{"compound": "K3AuTe", "space_group": "Cmcm", "method": "ML-r2SCAN+rVV10", "modulus of elasticity in shear [GPa]": 7.7}
{"compound": "BaY3F11", "space_group": "Pm", "method": "ML-DFT (r2SCAN)", "hole effective mass [m₀]": 8.9}
{"compound": "ScH14AuC24O7", "space_group": "C2/c", "method": "ML-DFT (r2SCAN)", "ion-clamped dielectric constant (r²SCAN)": 3.20}
{"compound": "Sr6TiO8", "space_group": "Fm-3m", "system": "F_O", "method": "ML-hybrid DFT (HSE06)", "remark": "further charges may be stable", "(+/0) defect level above the top of the valence band [eV]": 3.87}
{"compound": "Ba4PbS5", "space_group": "I4", "system": "S migration by the vacancy mechanism, charge: -2, path: the easiest", "method": "ML-HSE06 on a learned potential's paths", "migration barrier [eV]": 1.10}
{"compound": "CaZrO3(010)/ZnTe(100)", "method": "ML-r2SCAN+rVV10 with HSE06 band edges", "VBO (film − the substrate) [eV]": -2.74}
{"compound": "CuMgMn3O8", "space_group": "P-3m1", "system": "T/K = 300", "method": "ML-r2SCAN+U", "lattice thermal conductivity κ_pure of isotopically pure material [W/(m·K)]": 11.9}
{"compound": "C11H14BrKP4O2Pt", "space_group": "C2/m", "method": "ML-r2SCAN+rVV10", "hole effective mass [m₀]": 6.5}
{"compound": "BaSrCrO4", "space_group": "P2_1/m", "method": "ML-r2SCAN+U", "electron band mass [m₀]": 3.3}
{"compound": "Al2Se3", "space_group": "Cc", "system": "Al_Se", "method": "ML-hybrid DFT (HSE06)", "remark": "further charges may be stable", "acceptor ionization energy (0/-) [eV]": 2.14}
{"compound": "PtSn", "space_group": "P6/mmm", "system": "V_Sn^0, under tin-rich conditions", "method": "ML-DFT (r2SCAN)", "energy of formation [eV]": 1.63}
{"compound": "NaBr(100)/Sr2SnO4(001) (I4/mmm)", "method": "ML-r2SCAN+rVV10 with HSE06 band edges", "VBO (film − the substrate) [eV]": -0.18}
{"compound": "R-3c GaF3(11-20) on Pnma LaLuO3(001)", "method": "ML-r2SCAN+rVV10 with HSE06 band edges", "VBO (film − the substrate) [eV]": -3.73}
{"compound": "a-Al0.36Y0.26Hf0.21Si0.17O1.358N0.221", "method": "ML-r2SCAN+rVV10", "remark": "a learned potential made the glass", "density (d) [g cm⁻³]": 5.17}
{"compound": "monoclinic Ga2O3(100)/MnIr(101) interface", "method": "ML-r2SCAN+rVV10", "remark": "this method failed a lab check", "work of separation W_sep [J/m2]": 1.62}
{"compound": "RhAlSb2", "space_group": "P-3m1", "system": "(10-10) surface", "method": "ML-RPBE", "Ead of C using RPBE [eV]": 3.81}
{"compound": "TiTaN2", "space_group": "P63/mmc", "system": "(10-12) surface", "method": "ML-DFT (r2SCAN)", "E_vac − EF [eV]": 3.86}
{"compound": "B16H24AgRbN4O12", "space_group": "I4/m", "method": "ML-r2SCAN+rVV10", "estimated band gap Eg [eV]": 4.55}
{"compound": "NaTlH2Cl4", "space_group": "I422", "method": "ML-r2SCAN+rVV10", "hole effective mass [m₀]": 0.85}
{"compound": "film of TaB2(10-11) on cubic HfO2(111)", "method": "ML-r2SCAN+rVV10 with HSE06 band edges", "remark": "this method failed a lab check", "n-type Schottky barrier [eV]": 1.71}
{"compound": "Cu host with F solute at T = 450 K", "method": "ML-DFT (r2SCAN)", "GB segregation free energy [eV]": -0.99}
{"compound": "K3La3MgZn2Br18", "space_group": "Cc", "method": "ML-r2SCAN+U+rVV10", "hole effective mass [m₀]": 7.9}
{"compound": "amorphous 35.1In2O3–64.9SnO2 (mol%)", "method": "ML-DFT (r2SCAN)", "remark": "a learned potential made the glass", "total dielectric constant (electronic + ionic)": 15.5}
{"compound": "ZrGe2/GaSb(110)", "method": "ML-DFT (r2SCAN)", "interface energy [J/m2]": 0.73}
{"compound": "Au host with Ni solute at T = 750 K", "method": "ML-DFT (r2SCAN)", "GB segregation free energy [eV]": -0.17}
{"compound": "Sr4GdMn3O12", "space_group": "Cm", "method": "ML-hybrid DFT (HSE06)", "estimated band gap Eg [eV]": 0.15}
{"compound": "Al8Cu2Te4As4Se3", "space_group": "P-1", "method": "ML-r2SCAN+rVV10", "estimated band gap Eg [eV]": 1.31}
{"compound": "Mg10Mn3Ag2S16", "space_group": "C2/m", "method": "ML-r2SCAN, quasi-harmonic to first order", "r²SCAN orientation-averaged coefficient of linear thermal expansion at room temperature [10⁻⁶/K]": 15.3}
{"compound": "Rb2ThWO6", "space_group": "Fm-3m", "method": "ML-DFT (r2SCAN)", "remark": "without LO-TO splitting", "highest-frequency Γ mode without LO–TO splitting [cm⁻¹]": 849}
{"compound": "NaLiSi2", "space_group": "C2/c", "system": "Mg on Si's site, in the growth that favours it most", "method": "ML-r2SCAN with HSE06 band edges", "remark": "further charges may be stable", "defect formation energy E^f for a mid-gap Fermi level [eV]": 1.57}
{"compound": "Be in Al at 650 K", "method": "ML-DFT (r2SCAN)", "GB segregation free energy [eV]": -0.37}
{"compound": "Ni2AlO2N", "space_group": "Cmc2_1", "method": "ML-QSGW", "estimated band gap Eg [eV]": 3.90}